Learned estimates of DFT results for possibly hypothetical materials

Ge17As28Se55 glass (at.%) by ML-r2SCAN+D3 (remark: a learned potential made the glass) => formation energy -0.1 eV atom⁻¹
Ge42Se58 glass (at.%) by ML-r2SCAN+D3 (remark: a learned potential made the glass) => formation energy -0.2 eV atom⁻¹
amorphous Ge24As12Sb21Te43 by ML-r2SCAN+D3 (remark: a learned potential made the glass) => formation energy 0.1 eV atom⁻¹
MgO–Al2O3–Ta2O5 glass (79.5 mol% MgO, 16.9 mol% Al2O3, 3.6 mol% Ta2O5) by ML-r2SCAN meta-GGA (remark: a learned potential made the glass) => formation energy -2.9 eV atom⁻¹
Si7Te61Se32 glass (at.%) by ML-r2SCAN+D3 (remark: a learned potential made the glass) => formation energy 0.0 eV atom⁻¹
Si0.5Mg0.35La0.15O1.05N0.35 glass by ML-r2SCAN meta-GGA (remark: a learned potential made the glass) => formation energy -2.6 eV atom⁻¹
amorphous Si46Y31Al23 oxide by ML-r2SCAN meta-GGA (remark: a learned potential made the glass) => formation energy -3.2 eV atom⁻¹
La0.54Si0.46O1.26N0.31 glass by ML-r2SCAN meta-GGA (remark: a learned potential made the glass) => formation energy -3.0 eV atom⁻¹
amorphous As26Ge17S41Se16 by ML-r2SCAN+D3 (remark: a learned potential made the glass) => formation energy -0.1 eV atom⁻¹
Ga2O3–Ta2O5 glass (84 mol% Ga2O3, 16 mol% Ta2O5) by ML-r2SCAN meta-GGA (remark: a learned potential made the glass) => formation energy -2.4 eV atom⁻¹
amorphous As86Sr14 oxide by ML-r2SCAN meta-GGA (remark: a learned potential made the glass) => formation energy -2.0 eV atom⁻¹
GeO2–B2O3 glass (95.3 mol% GeO2, 4.7 mol% B2O3) by ML-r2SCAN meta-GGA (remark: a learned potential made the glass) => formation energy -2.2 eV atom⁻¹
SiO2–MgO glass (81 mol% SiO2, 19 mol% MgO) by ML-r2SCAN meta-GGA (remark: a learned potential made the glass) => formation energy -2.9 eV atom⁻¹
SiO2–Ta2O5–TiO2 glass (42.4 mol% SiO2, 21.2 mol% Ta2O5, 36.4 mol% TiO2) by ML-r2SCAN meta-GGA (remark: a learned potential made the glass) => formation energy -2.9 eV atom⁻¹
As31Se10S59 glass (at.%) by ML-r2SCAN+D3 (remark: a learned potential made the glass) => formation energy 0.0 eV atom⁻¹
SiO2–Sc2O3 glass (73.4 mol% SiO2, 26.6 mol% Sc2O3) by ML-r2SCAN meta-GGA (remark: a learned potential made the glass) => formation energy -3.2 eV atom⁻¹